# Neural-network predictions for real and hypothetical materials (not first-principles results)

We ran ML-r2SCAN+rVV10 on Cu3Sb2 (I4/mmm) and found that its formation energy per atom is 0.12 eV/atom.